Machine-learning estimates, not calculations

formula  method  remark  result
FePd(001) [P4/mmm]/Ga2O3(100) [C2/m] junction  surrogate r²SCAN+rVV10  this method failed a lab check: work of separation  work of separation per unit area 1.81 J m-2
rock salt-type LiF(001)–Pb(111) interface  surrogate r²SCAN+rVV10  this method failed a lab check: a work of adhesion's change between two substrates  interface separation energy 0.25 J m-2
NbGe2(10-10) [P6222]/Ge(110) [Fd-3m] junction  surrogate r²SCAN+rVV10  this method failed a lab check: work of separation  work of separation per unit area 2.11 J m-2
Fm-3m Co(110) on Imma Zn2SnO4(100) [spinel (110)]  surrogate r²SCAN+rVV10  this method failed a lab check: work of separation  work of separation per unit area 1.99 J m-2
Fm-3m LaH2(110) on Fm-3m Co2FeGa(111)  surrogate r²SCAN+rVV10  -  work of separation per unit area 2.15 J m-2
fluorite-type SrF2(111)–Be(0001) interface  surrogate r²SCAN+rVV10  this method failed a lab check: a work of adhesion's change between two substrates  interface separation energy 0.46 J m-2
HfW2(110) [Fd-3m]/MgF2(110) [P42/mnm] junction  surrogate r²SCAN+rVV10  this method failed a lab check: work of separation  work of separation per unit area 0.96 J m-2
Sr3Sn2O7(100) [Cmcm]/AlAs(100) [F-43m] junction  surrogate r²SCAN+rVV10  -  work of separation per unit area 1.53 J m-2
Pt2Si(112) [I4/mmm]/TiSb2(101) [I4/mcm] junction  surrogate r²SCAN+rVV10  -  work of separation per unit area 2.07 J m-2
TaC(100) [Fm-3m]/La2SiO5(010) [P21/c] junction  surrogate r²SCAN+rVV10  this method failed a lab check: work of separation  work of separation per unit area 1.08 J m-2
rock salt-type VC(110)–Ca(111) interface  surrogate r²SCAN+rVV10  this method has passed no lab check, and failed one on pairs that react  interface separation energy 3.17 J m-2
RuB2(001) [Pmmn]/TaN(11-20) [P-62m] junction  surrogate r²SCAN+rVV10  -  work of separation per unit area 3.01 J m-2
SrHBr(001) [P4/nmm]/Ge2Sb2Te5(0001) [P-3m1] junction  surrogate r²SCAN+rVV10  -  work of separation per unit area 0.2 J m-2
Ag(110) [Fm-3m]/PrCd(100) [Pm-3m] junction  surrogate r²SCAN+rVV10  -  work of separation per unit area 2.14 J m-2
NiAs(10-11) [P63/mmc]/VB2(10-11) [P6/mmm] junction  surrogate r²SCAN+rVV10  -  work of separation per unit area 2.68 J m-2
P63/mmc Re(10-11) on I4/m Nb5Te4(100)  surrogate r²SCAN+rVV10  -  work of separation per unit area 1.8 J m-2
HfB2(10-11) [P6/mmm]/Ti(0001) [P63/mmc] junction  surrogate r²SCAN+rVV10  -  work of separation per unit area 4.84 J m-2
TaP(101) [I41md]/Ba3As2O8(0001) [R-3m] junction  surrogate r²SCAN+rVV10  this method failed a lab check: work of separation  work of separation per unit area 0.36 J m-2
Gd2Ti2O7(100) [Fd-3m]/Zr3GeO8(001) [I-42m] junction  surrogate r²SCAN+rVV10  -  work of separation per unit area 1.93 J m-2
Zr(0001) on In2O3(11−20) (corundum structure)  surrogate r²SCAN+rVV10  this method failed a lab check: a work of adhesion's change between two substrates  interface separation energy 5.1 J m-2
Mo3B2(100) [P4/mbm]/Mg(0001) [P63/mmc] junction  surrogate r²SCAN+rVV10  -  work of separation per unit area 2.86 J m-2
Fm-3m Mg2Sn(110) on C2/m In2Ge2O7(110)  surrogate r²SCAN+rVV10  -  work of separation per unit area 1.77 J m-2
Pm-3m Ba3SnO(110) on P21/c LaTaO4(001)  surrogate r²SCAN+rVV10  this method failed a lab check: work of separation  work of separation per unit area 1.09 J m-2
Nb5Te4(100) [I4/m]/TaN(100) [Fm-3m] junction  surrogate r²SCAN+rVV10  -  work of separation per unit area 0.68 J m-2
Co2Si-type Ni2Si(101)–Be(0001) interface  surrogate r²SCAN+rVV10  this method has passed no lab check, and failed one on pairs that react  interface separation energy 3.38 J m-2
ZnTe(110) [F-43m]/RbN3(001) [I4/mcm] junction  surrogate r²SCAN+rVV10  -  work of separation per unit area 0.51 J m-2
Fm-3m Ac(111) on Pm-3m FeCo(110)  surrogate r²SCAN+rVV10  -  work of separation per unit area 2.9 J m-2
Mo(100) [Im-3m]/NaLuS2(10-14) [R-3m] junction  surrogate r²SCAN+rVV10  this method failed a lab check: work of separation  work of separation per unit area 1.53 J m-2
Im-3m Mo(100) on Pnma Cr3C2(100)  surrogate r²SCAN+rVV10  -  work of separation per unit area 4.94 J m-2
YB12(111) [Fm-3m]/IrGe4(0001) [P3121] junction  surrogate r²SCAN+rVV10  -  work of separation per unit area 2.96 J m-2
Os(0001) [P63/mmc]/GeTe(110) [Fm-3m] junction  surrogate r²SCAN+rVV10  this method failed a lab check: work of separation  work of separation per unit area 2.35 J m-2
Fm-3m NaF(100) on Pnma SrIn2O4(001)  surrogate r²SCAN+rVV10  -  work of separation per unit area 0.84 J m-2